Read every value below as a machine-learned estimate of what the stated method would give, not as a calculation or measurement. Some random noise has been added.

For the Cu(001)/V2O5(001) (shcherbinaite type) interface after the addition of a sheet density of 5.7e14 sulfur atoms per cm² (remark: not checked against measurements), the separation energy per unit area (after relaxation, impurity kept on the side that minimizes the energy) expected from surrogate r²SCAN is 0.1 J m⁻².
Q: What is the surrogate HSE06 binding energy (positive if they attract) (between neutral defects) for the N_{Ge}-Nb_{Ge} associate in zincblende Si0.5Ge0.5 (F-43m, atomically ordered alloy)? A: 1.3 eV.
With surrogate r²SCAN, the separation energy per unit area (after relaxation, impurity kept on the side that minimizes the energy) for the interface between Na(110) and N-terminated TaN(11-21) (ε-TaN structure) containing a sheet density of 7.6e14 chlorine atoms per cm² (remark: not checked against measurements) is 1.35 J m⁻².
As for boron at an interstitial site neighboring sulfur at an interstitial site in aluminum arsenide (AlAs), the E<sub>b</sub> for neutral pair from neutral constituents (energy cost of separating the pair) with surrogate HSE06 comes out at 2.7 eV.
When the complex formed by barium on the gallium site and arsenic on the antimony site in zinc blende GaSb is treated with surrogate HSE06, the E_bind for neutral pair from neutral constituents (positive = bound) is 0.9 eV.
In surrogate r²SCAN, the dopant segregation energy (best interface site relative to the semiconductor interior, negative if the interface is preferred) associated with the Yb/Si(001) interface with substitutional sulfur (remark: an idealized interface) is about -3.2 eV.
